Machine-learning estimates, not calculations

Mo on the Hf site neighboring an O self-interstitial (Mo(Hf)–O(i)) in ferroelectric orthorhombic hafnium dioxide was studied in ML-estimated HSE, where its binding energy Eb for (Mo(Hf)-O(i))^× from Mo(Hf)^•• + O(i)′′ (energy released on pairing) equals 1.13 eV.